| Crystal | Symmetry | Case | Method | Remark | Result |
|---|---|---|---|---|---|
| O4 Rb1 Tl1 U1 | I4mm, no. 107 | substitutional N impurity at the O site (N_{O}) | ML-r2SCAN with HSE06 band edges | further charges may be stable | donor level (0/+) above E_v 0.80 eV |
| Ge2 Hf1 O9 Sr3 | P-3m1, no. 164 | - | ML-r2SCAN meta-GGA | without LO-TO splitting | highest Γ-point phonon frequency 834 1/cm |